{"formula": "Re3Sr on amorphous HfO2 with 4.5 O/nm² between them", "xc": "ML-DFT-r2SCAN", "remark": "a learned potential made the glass", "unrelaxed work of separation [J/m²]": 2.68}
{"formula": "CrNbCa2N5", "sg": "Cmc2_1", "xc": "ML-DFT-r2SCAN", "remark": "without LO-TO splitting", "top optical phonon [cm⁻¹]": 943}
{"formula": "InCuGeSe4", "sg": "I-4", "case": "Pt_In", "xc": "ML-DFT-HSE06", "remark": "further charges may be stable", "transition level above valence band (0/-1) [eV]": 0.88}
{"formula": "GaZn7Al9Sr7Ba7", "sg": "Pmm2", "xc": "ML-r2SCAN+rVV10", "estimated band gap [eV]": 0.00}
{"formula": "WN2", "sg": "P-6m2", "xc": "ML-DFT-r2SCAN", "static permittivity": 15.1}
{"formula": "Hf2Si3Ge3O16", "sg": "C2", "case": "at 300 K", "xc": "ML-DFT-r2SCAN", "isotopically pure lattice thermal conductivity [W/(m K)]": 6.4}
{"formula": "tetragonal YPO4(110) with a cubic NaBr(100) overlayer", "xc": "ML-r2SCAN+rVV10 with HSE06 band edges", "valence offset (film less substrate) [eV]": 1.60}
{"formula": "amorphous SiO2/HfO2 with an oxide layer of 50% Ag and 50% Ti", "xc": "ML-DFT-r2SCAN", "remark": "a learned potential made the glass; this method failed a lab check; the HfO2 is largely crystalline", "threshold shift [V]": -0.639}
{"formula": "NbCrN on ZnO(000-1)", "xc": "ML-r2SCAN with HSE06 band edges", "remark": "this method failed a lab check", "electron barrier [eV]": 0.06}
{"formula": "SrCaFe(PO4)2", "sg": "P-1", "xc": "ML-DFT-HSE06", "electronic permittivity": 2.82}
{"formula": "Fm-3m YSe(100) on P42/mnm Bi2MgO6(100)", "xc": "ML-r2SCAN+rVV10 with HSE06 band edges", "remark": "this method failed a lab check", "electron barrier [eV]": -0.91}
{"formula": "Ga2ZnTeS3", "sg": "P2/m", "xc": "an ML model of an optimally tuned hybrid with spin-orbit coupling", "estimated band gap [eV]": 2.54}
{"formula": "Mg3LaSi8", "sg": "P-4m2", "xc": "ML-DFT-r2SCAN", "estimated band gap [eV]": 0.00}
{"formula": "Ga3Sc", "sg": "I4/mmm", "xc": "ML-DFT-r2SCAN", "plasma frequency [eV]": 6.14}
{"formula": "LaScO3(010) (orthorhombic perovskite type) with a Sr(001) overlayer", "xc": "ML-r2SCAN+rVV10", "remark": "this method failed a lab check", "work of separation [J/m²]": 1.81}
{"formula": "Mo3GaZr5N11", "sg": "Pm", "xc": "ML-DFT-r2SCAN", "energy of formation [eV per atom]": -1.23}
{"formula": "Mn", "sg": "P4132", "case": "dilute Rh solute", "xc": "ML-DFT-r2SCAN", "heat of solution from its element [eV]": -0.98}
{"formula": "Al-P-Te-Zr-O glass (cation ratio Al:P:Te:Zr = 42:21:19:18)", "xc": "ML-r2SCAN+rVV10", "remark": "a learned potential made the glass", "Young's modulus [GPa]": 82}
{"formula": "Na4O3H3Br", "sg": "P2_1/m", "xc": "ML-DFT-r2SCAN", "hole mass [m_e]": 12.3}
{"formula": "BiLuSrBaO6", "sg": "F-43m", "case": "Ba and Sr on each other's sites, charge: 0", "xc": "ML-DFT-r2SCAN", "energy to exchange two nearby atoms [eV]": 0.27}
{"formula": "ordered K0.5Na1.5Cd3Te1.5S4.5", "sg": "P-4m2", "case": "V_Na, optimal growth conditions for forming the defect", "xc": "ML-r2SCAN+rVV10 with HSE06 band edges", "remark": "further charges may be stable", "formation energy with Fermi level in mid gap [eV]": 0.43}
{"formula": "Sn2In4Al2GeSe4S8", "sg": "I-42m", "case": "300 K", "xc": "ML-DFT-r2SCAN", "isotopically pure lattice thermal conductivity [W/(m K)]": 0.78}
{"formula": "trigonal SnS2(0001) deposited on hexagonal InN(11-20)", "xc": "ML-r2SCAN+rVV10", "remark": "this method failed a lab check", "work of separation [J/m²]": 0.45}
{"formula": "yttrium tungstate", "sg": "C2/c", "xc": "ML-DFT-r2SCAN", "hole mass [m_e]": 5.6}